Rough figures, taken from calculations and perturbed at random

Task: estimate the approximate HSE06 hybrid DFT result for the Ti-vacancy pair (Ti_Hf–V_Hf) in HfO2 (Pca21, orthorhombic) (remark: Ti_Hf–v_Hf(-6) may not be converged; Ti_Hf–v_Hf can rearrange into a lower defect; v_Hf(-4) may not be converged; v_Hf can rearrange into a lower defect).
Answer: binding energy (positive if they attract) (Ti_Hf(-2) + v_Hf(-4) → Ti_Hf–v_Hf(-6)) -0.66 eV

Task: estimate the approximate HSE06 hybrid DFT result for a H interstitial defect (H_i) in diamond cubic Si.
Answer: transition level above valence band (+1/-1) 0.67 eV

Task: estimate the approximate HSE06 hybrid DFT result for Al on Hf's site next to F on O's site in HfZrO4 (Pc) (an ordered alloy).
Answer: transition level above valence band (-1/-2) 4.97 eV

Q: What does approximate r2SCAN meta-GGA give for Br migration by the interstitial mechanism in AlN (P63mc) (wurtzite, charge +1) (remark: In r2SCAN another form that isn't compact lies up to 0.2 eV below the one that the barrier counts from)?
A: The migration barrier (in all three dimensions) is 1.59 eV.

Q: What does approximate HSE06 hybrid DFT give for the Al-vacancy pair (Al_Zn–V_In) in GaInO4Zn (P2/m, monoclinic) (ordered alloy phase) (remark: Al_Zn–v_In(+1) can rearrange into a lower defect; the host may rearrange around Al_Zn–v_In(+1); Al_Zn–v_In can rearrange into a lower defect; the host may rearrange around v_In(0))?
A: The binding energy (positive if they attract) (Fermi level at the valence band's top) is 0.08 eV.

Q: What does approximate HSE06 hybrid DFT give for F on O's site next to Mg on Al's site in α-Al2O3 (R-3c)?
A: The binding energy (positive if they attract) (between neutral defects) is 8.36 eV.

Task: estimate the approximate HSE06 hybrid DFT result for interstitial H next to interstitial O in beta-Ga2O3 (C2/m) (remark: the host may rearrange around H_i–O_i(0)).
Answer: binding energy (positive if they attract) (between neutral defects) 1.02 eV

Q: What does approximate r2SCAN meta-GGA give for Mn hopping between interstitial positions in 4H-CSi (P63mc, hexagonal) (+1 charge state) (remark: The lowest form's or the saddle's largest moves, in the smaller cell and then in HSE06, add up to over 0.8 Å, so HSE06's value is less sure; At the highest saddle the closed shell isn't the lowest electronic state; If the spin changes on the way, to 2 unpaired electrons, the barrier in r2SCAN in the smaller cell could be as low as 3.01 eV; If the spin changes on the way, to 4 unpaired electrons, the barrier in r2SCAN could be as low as 2.41 eV; If the spin changes on the way, to 4 unpaired electrons, the barrier in HSE06 could be as low as 2.28 eV)?
A: The migration barrier (within the (0 0 1) plane) is 3.23 eV.

Task: estimate the approximate HSE06 hybrid DFT result for N on O's site next to Na on Zn's site in wurtzite ZnO (P63mc) (remark: a level of Na_Zn may be missing).
Answer: binding energy (positive if they attract) (between neutral defects) 0.84 eV

Task: estimate the approximate HSE06 hybrid DFT result for S on N's site next to interstitial N in wurtzite GaN (P63mc) (remark: S_N–N_i(+4) has rearranged away from the named sites; S_N–N_i(+4) may not be converged).
Answer: binding energy (positive if they attract) (Fermi level at the valence band's top) -2.25 eV

Task: estimate the approximate HSE06 hybrid DFT result for the F-vacancy pair (F_O–V_Ge) in rutile GeO2 (remark: the host may rearrange around F_O–v_Ge(0); F_O–v_Ge can rearrange into a lower defect; the host may rearrange around v_Ge(-1); v_Ge can rearrange into a lower defect).
Answer: binding energy (positive if they attract) (F_O(+1) + v_Ge(-1) → F_O–v_Ge(0)) 1.63 eV

Q: What does approximate HSE06 hybrid DFT give for the B-C pair (B_Si–C_O) in quartz (O2Si) (P3221, trigonal) (remark: B_Si–C_O(-3) has rearranged away from the named sites; B_Si–C_O(-3) may not be converged)?
A: The transition level above valence band (-2/-3) is 6.48 eV.

Task: estimate the approximate r2SCAN meta-GGA result for C migration by the vacancy mechanism in ZrO2 (P21/c) (monoclinic, on O's site, paired with a vacancy of O, charge 0).
Answer: migration barrier (along [0 1 0]) 2.32 eV

Q: What does approximate HSE06 hybrid DFT give for the vacancy-H pair (V_As–H_i) in zinc blende AsGa (F-43m, cubic) (remark: v_As–H_i can rearrange into a lower defect; v_As can rearrange into a lower defect)?
A: The binding energy (positive if they attract) (v_As(-1) + H_i(+1) → v_As–H_i(0)) is 1.59 eV.

Q: What does approximate HSE06 hybrid DFT give for vacancy-assisted diffusion of substitutional Sc on La sites in hexagonal La2O3 (P-3m1, trigonal) (-3 charge state)?
A: The migration barrier (within the (0 0 1) plane) is 1.77 eV.

Q: What does approximate HSE06 hybrid DFT give for Zr on Y's site next to a vacancy of O in cubic Y2O3 (Ia-3)?
A: The binding energy (positive if they attract) (Zr_Y(0) + v_O(0) → Zr_Y–v_O(0)) is 0.35 eV.